Surrogate-model predictions

formula, functional, remark, work of separation [J/m²]
rhombohedral MgTiO₃ (011̄2) grown on monoclinic AlGa₃N₄ (010) [wurtzite (11-20)], ML-predicted r2SCAN+rVV10, -, 2.7
tetragonal Hf₃Te₂ (001) grown on cubic Ba₂MgWO₆ (100), ML-predicted r2SCAN+rVV10, this method failed a lab check: work of separation, 0.4
rhombohedral PdCoO₂ (011̄2) grown on orthorhombic GeSe (100), ML-predicted r2SCAN+rVV10, this method failed a lab check: work of separation, 0.9
cubic ScAl₃ (100) grown on hexagonal Cr₂AlC (0001), ML-predicted r2SCAN+rVV10, -, 4.4
Im-3m Li(110) on Fm-3m TiC(100), ML-predicted r2SCAN+rVV10, -, 1.8
tetragonal ZnGa₂S₄ (100) grown on anti-K2NiF4-type Ca₄Bi₂O (001), ML-predicted r2SCAN+rVV10, -, 0.4
cubic CoSi₂ (111) grown on tetragonal InGaSb₂ (001) [zincblende (100)], ML-predicted r2SCAN+rVV10, this method failed a lab check: work of separation, 1.2
orthorhombic Ag₂SO₄ (111) grown on rhombohedral Th₃N₄ (0001), ML-predicted r2SCAN+rVV10, -, 1.4
3C-Ag (100) grown on 4H-CdBr₂ (0001) [4H polytype], ML-predicted r2SCAN+rVV10, this method failed a lab check: work of separation, 0.4
tetragonal CrO₂ (100) grown on rutile-type IrO₂ (110), ML-predicted r2SCAN+rVV10, -, 1.9